Machine-learning estimates.

With ML-r²SCAN+rVV10, we obtain for amorphous Fe45La24Al23As8 oxide (remark: a learned potential made the glass) a mean coordination of the cations of 5.31.
Calculations on Si₀.₆₁Hf₀.₃₁B₀.₀₈Ox glass with ML-r²SCAN+rVV10 (remark: a learned potential made the glass) yield a mean coordination of the cations of 4.44.
Calculations on La₀.₆₅Ti₀.₂₄Nb₀.₁₁Ox glass with ML-r²SCAN+rVV10 (remark: a learned potential made the glass) yield a mean coordination of the cations of 6.53.
Calculations on Ca₀.₆₁Sn₀.₂₄W₀.₁₅Ox glass with ML-r²SCAN+rVV10 (remark: a learned potential made the glass) yield a mean coordination of the cations of 5.75.
With ML-r²SCAN+rVV10, we obtain for amorphous Ti65La29Pt6 oxide (remark: a learned potential made the glass) a mean coordination of the cations of 6.20.
Calculations on In₀.₆₇Na₀.₂₇W₀.₀₆Ox glass with ML-r²SCAN+rVV10 (remark: a learned potential made the glass) yield a mean coordination of the cations of 5.44.
With ML-r²SCAN+rVV10, we obtain for Ge₀.₄₇Zr₀.₄Mg₀.₁₃Ox glass (remark: a learned potential made the glass) a mean coordination of the cations of 5.28.
Calculations on Zr₀.₄₇Ta₀.₂₁Si₀.₂Y₀.₁₂Ox glass with ML-r²SCAN+rVV10 (remark: a learned potential made the glass) yield a mean coordination of the cations of 5.83.